These calculated values have been blurred a little, so none is exact

| Compound | Space group | Case | Theory | Result |
|---|---|---|---|---|
| tungstenite (tungsten(IV) sulfide) | P63/mmc, #194 | Cl–O complex (Cl_S–O_S) | approximate HSE06 | charge-state transition level (+1/0) under the CBM -0.37 eV |
| cubic boron monoarsenide | F-43m, #216 | Si–Si complex (Si_B–Si_B) | approximate HSE06 | charge-state transition level (+2/+1) under the CBM 0.38 eV |
| monoclinic ZrO2 | P21/c | C on O's site next to La on Zr's site | approximate HSE06 | charge-state transition level (-1/-3) under the CBM 1.65 eV |
| 4H-carborundum | P63mc, #186 | S–Ti complex (S_C–Ti_Si) | approximate HSE06 | charge-state transition level (+2/+1) under the CBM 1.47 eV |